Estimates, from a fitted model

# ML-estimated average atomic volume [Å³]; ML-estimated bulk modulus B [gigapascals]; ML-estimated Debye temperature [kelvin]; ML-estimated highest phonon frequency [cm-1]
Fe3Ba8F24 is 15.60 55 280 505
AgH5C3S0.97N0.03O2 is 11.01 15.0 230 3264
W2CrK2O10 is 15.50 39.0 260 1057
Cu2AlTm is 16.30 101 300 268
Si3BiB3Se3O9 is 16.95 41.5 330 1432
SmH10N2OBr5 is 15.41 17.0 200 2781
Rb5Nb2S4Cl9 (Immm) is 28.6 16.9 180 462
FeNd2BaSe5 is 26.0 55 220 246